Estimates, from a fitted model

Columns: ML-estimated optical refractive index; ML-estimated Knoop hardness [GPa]
Zn$_{4}$NaSbO$_{7}$, 1.9 5.7
TlAsO$_{4}$ (thallium(III) arsenate) (Cmcm), 2.0 4.08
K7Zn3FeTe3O14, 1.8 2.79
potassium lutetium holmium fluoride KLu$_{0.995}$Ho$_{0.005}$F$_{4}$, 1.4 1.59
zinc magnesium sulfide ZnMg$_{6}$S$_{10}$, 2.2 3.75
Li12Ca3Al2O12 (Ia-3d), 1.7 5.6
IrLi4O4, 2.2 5.8
Sr$_{2}$K$_{2}$S$_{3}$O$_{12}$, 1.6 1.89
Ga$_{2}$Mg$_{3}$H$_{12}$O$_{12}$, 1.6 2.93
ZnCaSbF, 2.9 2.93
F$_{6}$Fe$_{2}$Mn, 1.5 2.65
NaZnCl$_{3}$H$_{4}$O$_{2}$, 1.6 0.86
In2Ge2Sb2Te5Se3, 4.0 1.08
Sc0.6Al0.4N, 2.7 18.7
MgDy$_{2}$B$_{4}$O$_{10}$, 1.8 11.9
lithium zirconium bismuth oxide LiZr$_{2}$BiO$_{6}$, 2.2 6.9
NbNaSeO$_{6}$, 1.9 3.90
NaCuB3O6, 1.6 8.5
Ca$_{1.95}$Na$_{0.05}$Mg$_{0.01}$Al$_{0.01}$SiO$_{4}$, 1.7 7.0
magnesium platinum oxide Mg$_{14}$Pt$_{5}$O$_{24}$, 2.1 10.4
CuNaBa$_{3}$SiF$_{12}$, 1.5 3.19
Nd$_{6}$Ge$_{2}$Te$_{2}$Se$_{9}$, 3.6 2.54
SnP$_{2}$H$_{14}$Sb$_{4}$O$_{6}$, 2.1 1.35
La$_{0.63}$Pb$_{0.37}$Fe$_{0.9}$Ti$_{0.1}$O$_{3}$, 2.5 6.3